Estimated by a model fitted to DFT

Formula & Theory & Remark & Result \\
\hline
film of Ta2Si(112) on TeO3(0001) & ML-r²SCAN+rVV10 & this method failed a lab check: work of separation & work of separation (WoS) 7.32 J/m² \\
film of BaO(100) on tetragonal HfO2(001) & ML-r²SCAN+rVV10 & - & work of separation (WoS) 0.45 J/m² \\
film of Co2Si(101) on WSi2(001) & ML-r²SCAN+rVV10 & - & work of separation (WoS) 4.81 J/m² \\
P-6m2 WN(0001) on Pa-3 MgTe2(100) & ML-r²SCAN+rVV10 & this method failed a lab check: work of separation & work of separation (WoS) 2.11 J/m² \\
P-3m1 SrMg2Sb2(0001) on R-3c AlF3(0001) & ML-r²SCAN+rVV10 & - & work of separation (WoS) 1.03 J/m² \\
film of CuGaS2(101) on rhombohedral LaAlO3(10-14) & ML-r²SCAN+rVV10 & - & work of separation (WoS) 1.02 J/m² \\
R-3 CaSnO3(0001) on Fddd RuGa2(001) & ML-r²SCAN+rVV10 & - & work of separation (WoS) 0.73 J/m² \\
I4/mmm Gd2BiO2(001) on P6/mmm YGa2(10-11) & ML-r²SCAN+rVV10 & - & work of separation (WoS) 1.9 J/m² \\
film of ZrW2(100) on Hf2Te(001) & ML-r²SCAN+rVV10 & - & work of separation (WoS) 2.54 J/m² \\
Cmcm NiB(110) on Im-3m Mo(111) & ML-r²SCAN+rVV10 & - & work of separation (WoS) 4.94 J/m² \\
Tl(0001) on a ReO3(110) substrate & ML-r²SCAN+rVV10 & this method has passed no lab check, and failed one on pairs that react & interfacial cleavage energy 0.72 J/m² \\
film of Ta5Si3(110) on MgCu2(110) & ML-r²SCAN+rVV10 & - & work of separation (WoS) 3.78 J/m² \\